Machine-learning estimates, not calculations

P4132 Ta3Al2C(100) on P-62m Pt2Ge(10-10) by estimated r²SCAN+rVV10 → work of separation 4.7 J/m²